Machine-learning estimates, not calculations

cubic ThN(111)/tetragonal TiGa3(001) by ML-estimated r2SCAN+rVV10 → work of separation 3.17 J m⁻²
Cmc21 WP2(010) on I4/mmm Ba2PbO4(112) by ML-estimated r2SCAN+rVV10 (remark: this method failed a lab check: work of separation) → work of separation 1.46 J m⁻²
I4/mcm Mo5Si3(110) on Pm-3m TmAu(110) by ML-estimated r2SCAN+rVV10 → work of separation 3.01 J m⁻²
B2 ThTe(110)/C49 HfGe2(001) by ML-estimated r2SCAN+rVV10 → work of separation 1.88 J m⁻²
I4/mmm In(001) on Fm-3m Ni(100) by ML-estimated r2SCAN+rVV10 → work of separation 2.8 J m⁻²
Fm-3m Li2Se(110) on P4/mmm K2PtCl4(201) by ML-estimated r2SCAN+rVV10 → work of separation 0.23 J m⁻²
hexagonal WC(10-11)/hexagonal V2AlC(0001) by ML-estimated r2SCAN+rVV10 → work of separation 5.15 J m⁻²
hexagonal NbSi2(10-10)/orthorhombic HfGeTe4(010) by ML-estimated r2SCAN+rVV10 (remark: this method failed a lab check: work of separation) → work of separation 1.11 J m⁻²